Estimates for ideal, clean interfaces

1. LaZn5(11-21) (P6/mmm) on a hafnium dihydride (101) (I4/mmm) substrate: estimated r2SCAN+rVV10 work of separation 2 J/m²
2. nickel antimonide (10-10) (P6_3/mmc) on a Ge2ON2(100) (Cmc2_1) substrate: estimated r2SCAN+rVV10 (remark: this method failed a lab check: work of separation) work of separation 1.7 J/m²
3. copper(II) sulfide (0001) (P6_3/mmc) on a copper dialuminide (211) (I4/mcm) substrate: estimated r2SCAN+rVV10 work of separation 1.77 J/m²
4. Pmc21 AlGaN2(010) [wurtzite (10-10)] on I-42d MgGeP2(110): estimated r2SCAN+rVV10 work of separation 1.52 J/m²
5. CsS(010) (Immm) on a magnesium antimonate (101) (P4_2/mnm) substrate: estimated r2SCAN+rVV10 work of separation 0.72 J/m²
6. I4/mmm Pt2Si(100) on Pbcn Rh2S3(100): estimated r2SCAN+rVV10 (remark: this method failed a lab check: work of separation) work of separation 1.66 J/m²
7. Pt2Ge(10-11) (P-62m) on a Sc3InN(110) (Pm-3m) substrate: estimated r2SCAN+rVV10 work of separation 3.77 J/m²
8. Pd3B(001) (Pnma) on a ScNiBi(110) (F-43m) substrate: estimated r2SCAN+rVV10 (remark: this method failed a lab check: work of separation) work of separation 2.57 J/m²
9. TiTc(100) (Pm-3m) on a titanium monosilicide (110) (Pnma) substrate: estimated r2SCAN+rVV10 work of separation 4.86 J/m²
10. Zr(0001) on ZnGa2O4(001) (spinel structure): estimated r2SCAN+rVV10 (remark: this method failed a lab check: a work of adhesion's change between two substrates) work of separation 2.89 J/m²
11. rhodium(111) (Fm-3m) on a silica(01-11) (P3_221) substrate: estimated r2SCAN+rVV10 (remark: this method failed a lab check: work of separation) work of separation 1.85 J/m²
12. ErMg(100) (Pm-3m) on an indium monotelluride (111) (Fm-3m) substrate: estimated r2SCAN+rVV10 work of separation 2.62 J/m²
13. tricalcium tungstate (010) (P2_1/c) on a germanium(110) (Fd-3m) substrate: estimated r2SCAN+rVV10 work of separation 1.31 J/m²
14. Cmcm TiSi2(010) on P21212 Pd7Se4(010): estimated r2SCAN+rVV10 work of separation 3.27 J/m²
15. alumina(01-12) (R-3c) on a SrCaSi(100) (Pnma) substrate: estimated r2SCAN+rVV10 work of separation 1.05 J/m²
16. trititanium aluminide (0001) (P6_3/mmc) on a strontium zinc oxide (100) (Pnma) substrate: estimated r2SCAN+rVV10 (remark: this method failed a lab check: work of separation) work of separation 2.36 J/m²
17. R-3m PtTe(0001) on Pbam Ru5Si3(100): estimated r2SCAN+rVV10 work of separation 2.06 J/m²
18. Pm-3m Sc3InN(110) on Fm-3m Ir(100): estimated r2SCAN+rVV10 work of separation 4.39 J/m²
19. Cmcm TiSi2(021) on Fm-3m Au(110): estimated r2SCAN+rVV10 work of separation 2.63 J/m²
20. Fm-3m Pt(110) on P63/mmc Mg(10-11): estimated r2SCAN+rVV10 work of separation 4.26 J/m²
21. I41/amd CaCrO4(100) on F-43m CdTe(110): estimated r2SCAN+rVV10 work of separation 0.49 J/m²
22. tantalum diboride (10-11) (P6/mmm) on a molybdenum disulfide (0001) (R3m) substrate: estimated r2SCAN+rVV10 (remark: this method failed a lab check: work of separation) work of separation 0.48 J/m²
23. I41/a AgTcO4(101) on Ibam Na3AgO2(011): estimated r2SCAN+rVV10 work of separation 0.94 J/m²
24. InGa3N4(010) (Cm) [wurtzite (11-20)] on a zinc oxide (11-20) (P6_3mc) substrate: estimated r2SCAN+rVV10 work of separation 3.35 J/m²